| Crystal | Symmetry | Functional | Remark | Result |
|---|---|---|---|---|
| RhPtNi₅InAlY | Pm | ML-r²SCAN | probably metallic, and in good metals electrons carry most of the heat | minimum lattice thermal conductivity 0.96 W/(m K) |
| BaNiCu₂Te₄ | I4̄2m | ML-r²SCAN+rVV10 | - | elastic constant (C13) 36 GPa |
| CeLi₂KSb₂ | P3̄m1 | ML-r²SCAN+rVV10 | - | formation energy with spin-orbit coupling -0.95 eV/atom |
| CaInAsO | Pmc21 | ML-r²SCAN+rVV10 | - | hole mass (along c) 0.97 m_e |
| Pd9InTe2 | P4/mmm | ML-r²SCAN | - | reflectance (550 nm) 64.2 % |
| Eu5Cd2Tc5O | Cmcm | ML-r²SCAN+U | - | Curie Weiss temperature 75 K |
| Sc₉Y₃Ge₄NO₁₅ | R3m | ML-r²SCAN | - | elastic constant (C11) 247 GPa |
| InRu | Cmcm | ML-r²SCAN | - | permittivity at 633 nm (ε1) 1.1 |